ML estimates for materials that may not exist.

Calculations on amorphous SiCaZrAlOxNy (Si:Ca:Zr:Al = 44:24:19:13, O:N = 72:28) with ML-r2SCAN+rVV10 (remark: a learned potential made the glass) yield a material density of 3.38 g/cm^3.
With ML-r2SCAN, we obtain for amorphous Co75Pd14W11 (remark: a learned potential made the glass) a material density of 10.86 g/cm^3.